Estimates, from a fitted model

# ML-estimated elastic constant C11 [GPa]; ML-estimated thermal conductivity [W/(cm K)]; ML-estimated Debye temperature [kelvin]; ML-estimated volume per atom [Å³]; ML-estimated modulus of elasticity [GPa]
MnSi₂ 332, 0.103, 730, 12.2, 291
PtF₂ 133, 0.091, 220, 13.6, 64
La1.83Sr0.17CuO4 251, 0.0288, 420, 13.6, 184
Ge₃.₉₇Si₀.₀₃P₂.₆₅ 109, 0.0494, 350, 20, 90
InAsS4 36.2, 0.0206, 200, 25, 29.2
Au₂AsI 60, 0.0063, 120, 25, 34.5
Sr₀.₂₂Ca₀.₇₈FeO₂ 198, 0.0303, 420, 13.1, 127
NbNi₀.₀₁V₀.₉₉ 232, 0.226, 300, 16.1, 105
Li7InO5 164, 0.059, 640, 9.2, 144
ScZnO3 285, 0.081, 550, 11.2, 184
CrCoCu 239, 0.267, 440, 11.7, 208
TbFe₂B₂C 318, 0.160, 510, 11.0, 231
SrCuPd2Cl8 39.0, 0.0122, 180, 24, 25.4
CuIr₃ 433, 0.76, 370, 13.6, 378
SbAlNi 176, 0.349, 360, 17.5, 135
TbSb₁₂Ru₄ 177, 0.0224, 260, 23, 130
Tl8Cr2S13 42.6, 0.0055, 150, 26, 26.7
Co0.94Mn0.06Al2O4 288, 0.086, 750, 9.6, 261
K₂SnI₆ 14.9, 0.00480, 110, 42, 12.3
Fe₀.₉₇₂Pd₀.₀₂₈ 217, 0.66, 450, 12.0, 198